A fitted model's guesses:

Formula  Symmetry  System  Method  Remark  Result
BaMgMn₂O₆  #162  (112̄0) surface, from the bulk band edges  ML-DFT (r2SCAN)  -  IP 6.44 eV
PbGeO₄  #14  -  ML-DFT (r2SCAN)  -  static relative permittivity 19.8
K₄Rb₅Mn₂Mo₂F₁₉  #2  -  ML-hybrid DFT (HSE06)  -  ε_inf 2.09
P21/m HfSe3(001) on Fd-3m Si(111), fit 2  -  -  ML-r²SCAN+rVV10 with HSE06 band edges  -  valence band step from Si to HfSe₃ 0.00 eV
MgIn on top of InP(110)  -  -  ML-DFT (r2SCAN)  -  interface energy per unit area 0.22 J/m2
1L-PdSe₂ supported on Ta(110)  -  -  ML-r²SCAN+rVV10 with HSE06 band edges  this method failed a lab check  n-SBH 1.17 eV
Tb₄Si₃S₁₂  #14  -  ML-r²SCAN+rVV10  4f levels left out  estimated band gap 2.67 eV
Al₂BiAs  #122  (111) surface, from the bulk band edges  ML-hybrid DFT (HSE06)  -  IP 5.12 eV
Mg₃Zr₄TaN₉  #18  temperature: 300  ML-r²SCAN+rVV10  -  average LTC at 300 K excluding isotope scattering, from r2SCAN Boltzmann transport calculations 7.5 W/m·K
Cs₃BeGaP₁₂  #2  neutral beryllium vacancy, Be-rich limit  ML-r²SCAN+rVV10  -  formation enthalpy 2.64 eV
LaCeSe₂S  #63  -  ML-r²SCAN+rVV10  -  intraband plasma frequency 0.69 eV
ZnAl₂Cl₈  #12  -  ML-r²SCAN+rVV10  -  electron effective mass 0.68 m0
Cr2CuAuS2O12  P21  -  ML-DFT (r2SCAN)  -  effective mass of a hole (m*h) 11.0 m0
amorphous Al₀.₅₆Zn₀.₂₆P₀.₁₈Ox  -  -  ML-r²SCAN with HSE06's shift  a learned potential made the glass; this method failed a lab check  estimated Tauc band gap 4.77 eV
rhenium in tungsten at 800 K  -  -  ML-DFT (r2SCAN)  -  grain boundary segregation free energy -0.54 eV
Al₂O₃ with a crystalline Ru₃Ti metal gate  -  -  ML-DFT (r2SCAN)  a learned potential made the glass  ideal work of separation with unrelaxed surfaces 2.64 J/m2
SiGe (12.5% Ge)–Al₀.₃₇₅Ga₀.₆₂₅As₀.₃₁₂₅P₀.₆₈₇₅ heterointerface grown on GaAs(110)  -  -  ML-HSE06 with spin–orbit coupling  this method failed a lab check  valence band step from Al₀.₃₇₅Ga₀.₆₂₅As₀.₃₁₂₅P₀.₆₈₇₅ to Si₀.₈₇₅Ge₀.₁₂₅ 0.41 eV
CsPt₂Te₃  #164  iodine incorporated on the tellurium sublattice  ML-r²SCAN with HSE06 band edges  further charges may be stable  (+1/0) donor level above the valence band 0.69 eV
In₂GeS  #115  sulfur-on-germanium antisite defect  ML-DD-RSH-CAM  further charges may be stable  (+1/0) donor level above the valence band 0.48 eV
Si₂N₂O(010) (sinoite type) covered by Ta(110)  -  -  ML-r²SCAN+rVV10 with HSE06 band edges  -  n-SBH 3.69 eV
Rb₃IO₅  #63  -  ML-r²SCAN+rVV10  -  compression modulus 38.1 GPa
GdSi₂ on top of β-Ga₂O₃(001)  -  -  ML-DFT (r2SCAN)  -  interface energy per unit area -2.01 J/m2
P4/nmm InBi(001) on C2/m ZnV2O6(201)  -  -  ML-r²SCAN+rVV10 with HSE06 band edges  this method failed a lab check  n-SBH 0.44 eV
TeS  #44  -  ML-r²SCAN+rVV10  without LO-TO splitting  highest optical phonon frequency at Γ 346 1/cm